In place of calculations or measurements, all entries below give a machine-learned model's estimate of what the named method would yield. Some random noise has been added.

The segregation energy (negative when the best interface site is more stable than a site inside the semiconductor) for the Y₂Au/Si(110) interface with the O_i defect (remark: an idealized interface), according to surrogate r2SCAN, is -1.6 eV.
The binding energy of the complex (neutral pair from neutral constituents, isolated defects minus complex) obtained with surrogate HSE06 for the Pd$_{\mathrm{i}}$-La$_{\mathrm{Si}}$ associate in Si is 2.1 eV.
The predicted segregation energy (energy change on moving the dopant from inside the semiconductor to its most stable interface site) for one Nb atom in an interstitial position at the buried interface of a-Hf₀.₇Ga₀.₃O₁.₈₅-covered SiGe₃(001) (remark: an idealized interface; a learned potential made the glass), using surrogate r2SCAN, is about -1.52 eV.
In the surrogate HSE06 description of Li at an interstitial site added to the TeV cluster in diamond-cubic Ge (Fd-3m), the incremental binding energy (separate cluster and interstitial minus the combined complex, all neutral) is about 1.3 eV.
The table lists the surrogate r2SCAN+rVV10 relaxed separation work for LaAlO₃(101̄0) (rhombohedral perovskite type) coated with Na(110), with 4.3e14 atoms/cm² of O at the boundary (remark: this method failed a lab check: a work of adhesion's change between two substrates) as 1.4 J/m².
The surrogate HSE06 number for the binding energy (positive if they attract) (between neutral defects) of Cl on Ge's site next to F on Ge's site in diamond-cubic Ge (Fd-3m) is about 1.91 eV.
Surrogate HSE06 predicts the binding energy E_b (neutral defects, > 0 is attractive) for the Na interstitial adjacent to a Bi substitutional on S in molybdenite (MoS2) (P63/mmc, no. 194) to be about 1.18 eV.
Applied to Cl on the C site paired with the F interstitial (Cl_C–Fᵢ) in 3C-carborundum, surrogate HSE06 gives the binding energy (neutral pair from neutral constituents, positive = bound) as 3.14 eV.
